Estimated by a model fitted to DFT

Compound	Method	Work of separation per unit area [J/m^2]
Cr₅B₃(001) [I4/mcm] grown on Ni₃Si(100) [Pm3̄m]	ML-r2SCAN+rVV10	6.38